| compound | functional | mass density (ρ) [g/cm3] |
|---|---|---|
| a-Si0.65Al0.35O1.15N0.45 | an ML model of a learned potential | 2.7 |
| a-As48S34Sb18 | an ML model of a learned potential | 4.1 |